Estimates from a network trained on simulations for real and hypothetical materials (not simulated directly)

[ML-r2SCAN+rVV10] P6322 Ni3N(10-11) on F-43m TaRuSb(110) (remark: this method failed a lab check): W_sep = 3.85 J m⁻²